These notes report only estimates from a machine-learned model of what the named methods would give, not calculations or measurements. Some random noise has been added.

Turning to pseudobrookite-type Ta3N5(110) covered first with 8.9e14 N atoms per square centimetre and then with Ag(111) (remark: this method failed its lab check), the ML-estimated r2SCAN+rVV10 relaxed separation work amounts to 0.5 J/m2.
ML-estimated r2SCAN relaxed separation energy per unit area for the TiN(001)/Fe2P-type Pd2Si(11-21) boundary decorated with 0.58 ML of B (remark: not checked against measurements): about 1.5 J/m².
Within the ML-estimated r2SCAN approximation, the relaxed work of adhesion for W(110)/WO2(111) (tugarinovite structure) with N at a dose of 2.7e14 cm^-2 between film and substrate (remark: not checked against measurements) takes the value 2.03 J/m².
Using ML-estimated r2SCAN+rVV10, we find that the interfacial work of separation (both surfaces relaxed, impurity retained by the one that binds it more strongly) for Cu(111) in contact with orthorhombic perovskite-type NaTaO3(010) across an interface containing B at a dose of 6.7e14 cm^-2 (remark: this method failed a lab check: a work of adhesion's change between two substrates) is 1.0 J/m².
Turning to an interface holding 3.1e14 atoms/cm² of Al between Ru(0001) and rutile-type SnO2(110) (remark: not checked against measurements), the ML-estimated r2SCAN relaxed separation energy per unit area amounts to about 1.47 J/m².
The ML-estimated r2SCAN+rVV10 interfacial work of separation (both surfaces relaxed, impurity retained by the one that binds it more strongly) for Cu(001)/N-ended TaN(10-12) (tungsten carbide structure) with 2.2e14 O atoms per square centimetre between film and substrate (remark: this method has passed no lab check, and failed one on pairs that react) is 1.9 J/m².
ML-estimated r2SCAN work of separation for the Cr(110)/SrF2(111) (fluorite structure) boundary decorated with an amount of H equivalent to 3/4 ML (remark: not checked against measurements): 0.2 J/m2.
The value we adopt for the ML-estimated r2SCAN relaxed separation work (lower of the values for leaving the impurity on the film or on the substrate) of a layer of Pt(111) on a substrate of polar orthorhombic hafnia-type ZrO2(210) with an amount of N equivalent to 0.62 ML sandwiched between them (remark: not checked against measurements) is 0.0 J/m².
For a system consisting of the Sn(100)/C54-type TiSi2(010) junction incorporating 4.9 atoms/nm² of N (remark: not checked against measurements), the ML-estimated r2SCAN relaxed film-substrate work of separation is 0.8 J/m².
This section concerns Zn(0001) deposited over B at a coverage of 1/4 ML on ζ-Fe2N-type W2C(101) (remark: not checked against measurements), whose impurity-modified work of separation in ML-estimated r2SCAN is 1.0 J/m².
Entry for a film of Pd(111) on tungsten carbide-type MoC(10-10) with 7.3e14 S atoms per square centimetre at the interface (remark: this method has passed no lab check, and failed one on pairs that react): ML-estimated r2SCAN+rVV10 work of separation (relaxed, with the impurity staying on whichever surface gives the lower energy) = 1.5 J/m2.
Estimated work of separation after relaxation for the W(110)-on-β-gallia-type Ga2O3(100) interface carrying Zr at 0.60 monolayer coverage (remark: not checked against measurements) (ML-estimated r2SCAN): 2.24 J/m².
Turning to the Bi(0001)/W-ended tungsten carbide-type WC(0001) boundary decorated with 2.6e14 S atoms per square centimetre (remark: not checked against measurements), the ML-estimated r2SCAN relaxed work of separation (cost per unit area of detaching the film, with the impurity on the more favourable face) amounts to about 0.94 J/m2.
ML-estimated r2SCAN puts the interfacial work of separation (both surfaces relaxed, impurity retained by the one that binds it more strongly) for the Rh(111)/α-cristobalite-type SiO2(111) interface after the addition of 8.6e14 H atoms per square centimetre (remark: not checked against measurements) at about 0.3 J/m2.
The value we adopt for the ML-estimated r2SCAN+rVV10 relaxed work of separation (impurity left on the energetically preferred surface) of the Nb(110)/fluorite-type BaF2(110) interface after the addition of Al at an areal density of 10.4 nm^-2 (remark: this method failed a lab check: a work of adhesion's change between two substrates) is about 0.7 J/m2.
